According to an ML model of a learned potential, amorphous Al46Si40Mg14 oxide has a dens. of 2.58 g/cc.

At the ML-r²SCAN level, Ni₅Sc₄Sr (space group P4/mmm) shows a shear modulus G of 40.1 GPa.

At the ML-r²SCAN level, the (100) surface of Ti5MoSb2 (space group I4/mcm) shows a WF of 4.06 eV.

At the ML-r²SCAN level, the Zn₃V₂Ti₄C₃(100) surface (space group C2/c) shows a WF of 4.16 eV.